These calculated values have been blurred a little, so none is exact

crystal  symmetry  system  functional  remark  result
alpha-Al₂O₃  -  complex of a Ge substitutional on Al and a Hf substitutional on Al  approximate HSE06  -  E_CBM - E(2+/0) 2.99 eV
orthorhombic Si₂N₂O  Cmc2₁, no. 36  Al substitutional on Si  approximate HSE06  -  E_CBM - E(+/0) 6.65 eV
cuprite (Cu₂O)  -  complex of a Cl substitutional on O and an O-site vacancy  approximate HSE06  -  E_CBM - E(0/−) 0.62 eV
monoclinic HfZrO₄  Pc, no. 7  complex of a N substitutional on O and a Ti substitutional on Hf, ordered alloy phase  approximate HSE06  -  E_CBM - E(3+/+) 3.72 eV
monoclinic Ga₂O₃  -  complex of a Ge substitutional on Ga and the O self-interstitial  approximate HSE06  -  E_CBM - E(+/−) 1.27 eV
zinc blende GaAs  F4̄3m, no. 216  Ga-site vacancy  approximate HSE06  v_Ga can rearrange into a lower defect  E_CBM - E(0/−) 0.33 eV
cubic Sc₂O₃  Ia3̄, no. 206  complex of an Al substitutional on Sc and an Al substitutional on Sc  approximate HSE06  -  E_CBM - E(0/−) 0.29 eV
A-type La₂O₃  -  complex of an Y substitutional on La and an O-site vacancy  approximate HSE06  -  E_CBM - E(0/2−) 0.15 eV
alpha-quartz SiO₂  -  complex of an As substitutional on Si and a B substitutional on Si  approximate HSE06  -  E_CBM - E(+/0) 7.04 eV
monoclinic HfO2  P21/c  vacancy of O next to a vacancy of O  approximate HSE06  -  E_CBM - E(+/0) 1.66 eV
4H-SiC  P6₃mc, no. 186  complex of a P substitutional on C and interstitial O  approximate HSE06  P_C–O_i(+1) is lower with its parts further apart; at or just beyond a band edge in HSE06  E_CBM - E(3+/+) 3.5 eV
2H-MoS₂  -  complex of an O substitutional on S and interstitial H  approximate HSE06  -  E_CBM - E(+/0) -0.04 eV